# ML estimates for materials that may not exist

formula & symmetry & case & theory & remark & result \\
\hline
GdScO$_{3}$(100) (Pnma)/ScAl$_{3}$(110) (Pm-3m) stack & - & - & ML-r2SCAN+rVV10 & this method failed a lab check & work of separation 1.89 J/m² \\
Sc14Ga3Po3Cl23 & P-1 & Cl vacancy & ML-HSE06 hybrid DFT & further charges may be stable & transition level above valence band (+1/0) 0.69 eV \\
amorphous Si95Ta5 oxynitride with 21% N & - & - & ML-r2SCAN meta-GGA & a learned potential made the glass & formation energy -2.43 eV/atom \\
Y4C3 & C2/m & (001) surface & ML-RPBE & - & adsorption energy of N by RPBE -1.33 eV \\
orthorhombic Cu$_{2}$NiGe (copper nickel germanide) & Pmmm & - & ML-r2SCAN meta-GGA & - & shear modulus 44.0 GPa \\
trigonal Co$_{2}$Be$_{2}$B (cobalt beryllium boride) & P-3m1 & $\mathrm{V_{B}}^{0}$, in the boron-rich limit & ML-r2SCAN meta-GGA & - & formation energy 1.38 eV \\
orthorhombic NdCrN$_{3}$ (neodymium chromium nitride) & Fmmm & - & ML-r2SCANh & - & electronic permittivity 10.0 \\
cubic intermetallic Mg$_{3}$VAuNi & F-43m & - & ML-r2SCAN meta-GGA & - & estimated band gap 0.00 eV \\
cubic AgGaCr$_{4}$Se$_{8}$ (silver gallium chromium selenide) & F-43m & paired Ag-on-Ga and Ga-on-Ag antisites, charge: 0 & ML-r2SCAN meta-GGA & - & energy to exchange two nearby atoms 0.91 eV \\
SiO$_{2}$–TiO$_{2}$–Y$_{2}$O$_{3}$ glass (49 mol% SiO$_{2}$, 46.9 mol% TiO$_{2}$, 4.2 mol% Y$_{2}$O$_{3}$) & - & - & ML-r2SCAN meta-GGA & a learned potential made the glass & formation energy -3.02 eV/atom \\
Al$_{2}$O$_{3}$–MgO–Ga$_{2}$O$_{3}$ glass (59.3 mol% Al$_{2}$O$_{3}$, 30.5 mol% MgO, 10.2 mol% Ga$_{2}$O$_{3}$) & - & - & ML-r2SCAN+rVV10 & a learned potential made the glass & Young's modulus 143 GPa \\
PbSc2Te4 & P2/m & (001) surface & ML-r2SCAN meta-GGA & - & surface energy 0.24 J/m2 \\